ML-GW (G₀W₀@r2SCAN) gives Ho3CuGeSe7 (space group P63) (remark: 4f levels left out) an estimated band gap of 2.1 eV.
ML-DFT-HSE06 predicts that La3Sc6Ta3As11 (space group C2) has an estimated band gap of 0.0 eV.
ML-PBE0 gives ScTa2InO8 (space group R3c) an estimated band gap of 6.2 eV.
ML-DFT-HSE06 gives CsPbHfF7 (space group Pnna) an estimated band gap of 6.8 eV.